Surrogate-model predictions

crystal & functional & remark & work of separation [J/m²] \\
\hline
LiPb (11-20) (R-3m) on a SiTe$_{2}$ (0001) (P-3m1) substrate & surrogate r²SCAN+rVV10 & - & 0.76 \\
Mg$_{2}$Ge (110) (Fm-3m) on a KAs (001) (P2$_{1}$2$_{1}$2$_{1}$) substrate & surrogate r²SCAN+rVV10 & - & 0.43 \\
TaNi$_{2}$ (001) (I4/mmm) on a Pa (101) (I4/mmm) substrate & surrogate r²SCAN+rVV10 & - & 4.75 \\
Cm B4C(010) on Fd-3m Si(110) & surrogate r²SCAN+rVV10 & - & 3.46 \\
Ti$_{3}$Se$_{4}$ (10-10) (P6$_{3}$/m) on a Cu$_{6}$Sn$_{5}$ (100) (C2/c) substrate & surrogate r²SCAN+rVV10 & - & 1.3 \\
Fm-3m CdF2(111) on R-3 MgPSe3(0001) & surrogate r²SCAN+rVV10 & - & 0.39 \\
Au (001) deposited on YAlO$_{3}$ (100) (orthorhombic perovskite type) & surrogate r²SCAN+rVV10 & this method failed a lab check: a work of adhesion's change between two substrates & 1.01 \\
HoMg (100) (Pm-3m) on a Ru (0001) (P6$_{3}$/mmc) substrate & surrogate r²SCAN+rVV10 & - & 3.62 \\
Mo (110) (Im-3m) on a Ba$_{2}$Nb$_{5}$O$_{9}$ (001) (P4/mmm) substrate & surrogate r²SCAN+rVV10 & - & 1.89 \\
P-62m Pd2Si(11-21) on C2/c Ta6S(001) & surrogate r²SCAN+rVV10 & - & 4.26 \\
BaPdS$_{2}$ (110) (Cmcm) on a ScPO$_{4}$ (100) (I4$_{1}$/amd) substrate & surrogate r²SCAN+rVV10 & - & 0.53 \\
W$_{5}$Si$_{3}$ (110) (I4/mcm) on a Pr (0001) (P6$_{3}$/mmc) substrate & surrogate r²SCAN+rVV10 & - & 3.09 \\
La$_{2}$Si$_{2}$O$_{7}$ (011) (P2$_{1}$/c) on a Bi$_{2}$SiO$_{5}$ (110) (Cmc2$_{1}$) substrate & surrogate r²SCAN+rVV10 & - & 1.61 \\
Cu (111) (Fm-3m) on a Ta$_{2}$Ni (101) (I4/mcm) substrate & surrogate r²SCAN+rVV10 & - & 4.06 \\
WSe$_{2}$ (0001) (P6$_{3}$/mmc) on a CdSe (0001)B (P6$_{3}$mc) substrate & surrogate r²SCAN+rVV10 & - & 0.31 \\
SrGa$_{4}$ (101) (I4/mmm) on a MgSiAs$_{2}$ (100) (I-42d) substrate & surrogate r²SCAN+rVV10 & this method failed a lab check: work of separation & 1.5 \\
CrSb (0001) (P6$_{3}$/mmc) on a MgBr$_{2}$ (0001) (P-3m1) substrate & surrogate r²SCAN+rVV10 & this method failed a lab check: work of separation & 0.32 \\
HfC (100) (Fm-3m) on a Li$_{3}$Sb (100) (Fm-3m) substrate & surrogate r²SCAN+rVV10 & this method failed a lab check: work of separation & 1.13 \\
Tm (0001) (P6$_{3}$/mmc) on a Ti$_{2}$InN (10-10) (P6$_{3}$/mmc) substrate & surrogate r²SCAN+rVV10 & - & 2.38 \\
CrB$_{4}$ (101) (Pnnm) on a V$_{3}$B$_{2}$ (201) (P4/mbm) substrate & surrogate r²SCAN+rVV10 & - & 4.43 \\
P4/mcc TaTe4(100) on Fm-3m ZrN(100) & surrogate r²SCAN+rVV10 & - & 1.04 \\
Pb (111) deposited on WSi-terminated W$_{5}$Si$_{3}$ (110) (W5Si3 type) & surrogate r²SCAN+rVV10 & this method has passed no lab check, and failed one on pairs that react & 2.12 \\
P-3m1 Sc2C(0001) on Pnma Cr3C2(001) & surrogate r²SCAN+rVV10 & - & 3.55 \\
Mg$_{3}$Sb$_{2}$ (0001) (P-3m1) on a RbDyO$_{2}$ (0001) (R-3m) substrate & surrogate r²SCAN+rVV10 & - & 0.35 \\
Fd-3m LaNi2(100) on P63mc GaN(10-10) & surrogate r²SCAN+rVV10 & this method failed a lab check: work of separation & 2.45 \\
SrPd$_{2}$ (111) (Fd-3m) on a DyH$_{2}$ (111) (Fm-3m) substrate & surrogate r²SCAN+rVV10 & - & 1.54 \\
Nb (110) deposited on N-terminated Ta$_{2}$N (0001) (ε-Fe2N type) & surrogate r²SCAN+rVV10 & this method has passed no lab check, and failed one on pairs that react & 4.76 \\
Al$_{2}$O$_{3}$ (01-12) (R-3c) on an AlGaN$_{2}$ (010) (Pmc2$_{1}$) [wurtzite (10-10)] substrate & surrogate r²SCAN+rVV10 & - & 1.3 \\
CsCuO (110) (Cmcm) on a BaNiF$_{6}$ (11-20) (R-3m) substrate & surrogate r²SCAN+rVV10 & - & 0.92 \\
Pb (100) (Fm-3m) on an IrO$_{2}$ (110) (P4$_{2}$/mnm) substrate & surrogate r²SCAN+rVV10 & - & 1.8 \\
Cu (110) (Fm-3m) on a TiW (111) (Fd-3m) [bcc (111)] substrate & surrogate r²SCAN+rVV10 & - & 3.86 \\
I4/mcm Nb5Si3(100) on Fm-3m ScS(100) & surrogate r²SCAN+rVV10 & - & 2 \\